Learned estimates of DFT results (not first-principles results).

Sr-Ca-Sn compound SrCaSn (P-62m, hexagonal), Sn_Ca + Ca_Sn antisite pair, charge: 0; ML-r2SCAN+rVV10; energy cost of swapping two nearby atoms: 3.59 eV
IrP3 (Im-3), Ir and P on each other's sites, charge: 0; ML-r²SCAN; energy cost of swapping two nearby atoms: 5.47 eV
Sn9Pb3C2O26 (C2/c, monoclinic); ML-r²SCAN; static k value: 19.1
Cd0.375Mg0.625S0.1875Te0.8125/In0.625Al0.375Sb on InSb(110); ML-HSE06+SOC (remark: this method failed a lab check); valence band discontinuity ΔE_v (positive if higher in Cd0.375Mg0.625S0.1875Te0.8125): -1.11 eV